These calculated values have been blurred a little, so none is exact

{"formula": "4H-SiC", "sg": "P63mc", "case": "Al on Si's site next to Mg on Si's site", "xc": "approximate hybrid DFT (HSE06)", "binding energy (positive if they attract) (between neutral defects) [eV]": 0.76}
{"formula": "alpha-alumina", "sg": "R-3c", "case": "F–Zr defect pair (F(O)–Zr(Al))", "xc": "approximate hybrid DFT (HSE06)", "remark": "some electrons of F_O–Zr_Al(-3) may be the host's own", "transition level above valence band (-2/-3) [eV]": 7.07}
{"formula": "titanium dioxide (TiO2)", "sg": "I4_1/amd", "case": "interstitial Pd diffusion, anatase, charge state +2", "xc": "approximate DFT (r2SCAN)", "migration barrier (in all three dimensions) [eV]": 1.31}
{"formula": "HfO2", "sg": "Pca21", "case": "Al on Hf's site next to Ta on Hf's site", "xc": "approximate hybrid DFT (HSE06)", "binding energy (positive if they attract) (Al_Hf(-1) + Ta_Hf(0) → Al_Hf–Ta_Hf(-1)) [eV]": 0.19}
{"formula": "monoclinic zirconia", "sg": "P2_1/c", "case": "F–vacancy defect pair (F(O)–Vac(O))", "xc": "approximate hybrid DFT (HSE06)", "transition level above valence band (+1/0) [eV]": 4.84}
{"formula": "HfZrO4", "sg": "Pc", "case": "W on Hf's site next to a vacancy of Hf, an ordered alloy", "xc": "approximate hybrid DFT (HSE06)", "remark": "the host may rearrange around W_Hf–v_Hf(+1); W_Hf–v_Hf can rearrange into a lower defect; the host may rearrange around v_Hf(-1); v_Hf can rearrange into a lower defect; a level of W_Hf–v_Hf may be missing", "binding energy (positive if they attract) (W_Hf(+2) + v_Hf(-1) → W_Hf–v_Hf(+1)) [eV]": 0.75}
{"formula": "wurtzite gallium nitride", "sg": "P6_3mc", "case": "F–H defect pair (F(i)–H(i))", "xc": "approximate hybrid DFT (HSE06)", "remark": "F_i–H_i can rearrange into a lower defect; F_i can rearrange into a lower defect", "binding energy (positive if they attract) (F_i(-1) + H_i(+1) → F_i–H_i(0)) [eV]": 1.46}